Source of all values: a machine-learned model estimating the named method's output, not calculations or measurements. Some random noise has been added.

The ML-r2SCAN value of the segregation energy (minimum dopant energy over interface sites minus its energy within the semiconductor) for an interface between NiGe (MnP type) and SiGe(110) containing Se on the Si sublattice (remark: an idealized interface) is about -2.07 eV.
For the Sc5Si3 (Mn5Si3 type)/Si(111) heterointerface hosting one Nb atom in an interstitial position (remark: an idealized interface), the segregation energy per atom (most stable interface position minus a position inside the semiconductor) expected from ML-r2SCAN is -2.22 eV.
For reference, the ML-HSE06 pairwise binding energy for a defect pair in wurtzite GaN with a single Zr atom replacing Ga next to an extra Zn atom between lattice sites (remark: all defects neutral) is 0.26 eV.
The ML-r2SCAN result for the best-site segregation energy of the YIn3/Si(110) interface with substitutional Te (remark: an idealized interface) is -3.1 eV.
At the ML-r2SCAN level, the relaxed interfacial work of separation for the Ir(111)/rutile-type RuO2(110) junction incorporating 0.58 ML of B (remark: not checked against measurements) is 3.09 J/m².
ML-r2SCAN segregation energy (energy change on moving the dopant from inside the semiconductor to its most stable interface site) for one F atom in an interstitial position at the interface of Si(111) with an overlayer of YIn (remark: an idealized interface): -3.1 eV.
The ML-HSE06 data give the neutral binding energy (referenced to the two isolated neutral defects, positive if pairing is favoured) for the nearest-neighbour pair of substitutional Bi and a single Pt interstitial in Ge (Fd-3m) as 0.7 eV.
Density functional theory with ML-r2SCAN puts the best-site segregation energy (interface minus semiconductor interior) for an extra H atom between lattice sites at the NiSi2/Ge(110) interface (remark: an idealized interface) at -1.08 eV.
Property: pairwise binding energy; system: a single La atom replacing Ge as a nearest neighbour of Se occupying one O site in GeO2 (P42/mnm) (remark: all defects neutral); ML-HSE06 value: 0.4 eV.
The ML-r2SCAN result for the dopant segregation energy (positive if the dopant prefers the semiconductor interior to every interface site) of interstitial Na at the interface that Ge(001) forms with VRh3 (remark: an idealized interface) is -1.6 eV.
The interfacial work of separation (both surfaces relaxed, impurity retained by the one that binds it more strongly) that ML-r2SCAN+rVV10 assigns to the interface between Pd(001) and M′-fergusonite-type YTaO4(010) containing 14.0 atoms of Cl per square nanometre (remark: this method failed a lab check: a work of adhesion's change between two substrates) is 0.4 J/m².
We consider La substituting for Si next to one Ru atom in place of a host Si atom in SiGe (F-43m), for which the ML-HSE06 pair dissociation energy (energy needed to split the neutral pair into isolated neutral defects) is 0.85 eV.
